# Surrogate-model predictions for known or invented materials

ML-HSE06 hybrid DFT run on Sc3BiCu2O8 [P21/c] finished: electronic dielectric constant = 4.9
ML-DFT (PBEsol) run on As9La3Sb6V3Y10 [R-3m] finished: resistivity ρ at 300 K = 76 μΩ cm